Estimates for ideal, clean interfaces

According to estimated r2SCAN+rVV10, B6P(0001) (R-3m) grown on Sm2O2S(0001) (P-3m1) has a work of separation of 2.4 J/m².